* KZrF₅ [P2₁/c]: ML-HSE06 predicted smallest direct gap including spin–orbit coupling (SOC) 8.31 eV
* Sb₈H₁₂I₂ [C2/c]: ML-HSE06 predicted smallest direct gap including spin–orbit coupling (SOC) 1.38 eV
* K₂Ba₂US₆ [C2/m]: ML-HSE06 predicted smallest direct gap including spin–orbit coupling (SOC) 2.18 eV
* RbTlZrI₆ [P3̄1c]: ML-r2SCAN+rVV10 predicted smallest direct gap including spin–orbit coupling (SOC) 1.80 eV
* Na5InO4 [Pbca]: ML-r2SCAN predicted smallest direct gap including spin–orbit coupling (SOC) 2.28 eV
* CsPbF₅ [Imma]: ML-r2SCAN predicted smallest direct gap including spin–orbit coupling (SOC) 3.67 eV
* SnSe₄O₄F₂₀ [P1̄]: ML-r2SCAN+rVV10 predicted smallest direct gap including spin–orbit coupling (SOC) 4.29 eV
* Sr₃La₄Ni₃Au₂O₁₂ [I222]: ML-HSE06 predicted smallest direct gap including spin–orbit coupling (SOC) 1.89 eV
* Y₂Sc₄S₉ [P3̄c1]: ML-HSE06 predicted smallest direct gap including spin–orbit coupling (SOC) 2.92 eV
* LaAgTeSe [Cmm2]: ML-HSE06 predicted smallest direct gap including spin–orbit coupling (SOC) 1.48 eV
* RbKNaSb [P3̄m1]: ML-r2SCAN+rVV10 predicted smallest direct gap including spin–orbit coupling (SOC) 0.71 eV
* La₂Ti₃O₉ [Pmma]: ML-r2SCAN predicted smallest direct gap including spin–orbit coupling (SOC) 2.53 eV